compound & space group & method & result \\
\hline
Sc$_{11}$Ga$_{20}$WO$_{48}$ & F222, no. 22 & ML-r2SCAN & mean atomic volume 10.7 Å^3/atom \\
Sr$_2$CaS$_3$ & P$\bar{3}$m1, no. 164 & ML-r2SCAN+rVV10 & m*$_h$,∥c 0.84 mₑ \\
EuCoTeO$_6$ & P312, no. 149 & ML-r2SCAN & J$_s$ 0.705 T \\
Fr$_3$Cs$_6$Sb$_{10}$As$_5$O$_{27}$ & P31m, no. 157 & ML-r2SCAN with spin–orbit coupling & spin splitting of the valence band 0.04 meV \\
ScGaAl & P$\bar{6}$m2, no. 187 & ML-r2SCAN & plasma frequency along the direction where it is highest 5.78 eV \\
Y12Sn13 & R-3m & ML-r2SCAN & density of states at the Fermi energy 0.426 per eV per atom \\
V2Ni5Cu5 & C2/m & ML-r2SCAN & cohesive energy with SOC 4.37 eV per atom \\
Ca$_7$Pd$_2$Pt$_2$ & Imm2, no. 44 & ML-r2SCAN & estimated band gap with SOC 0.00 eV \\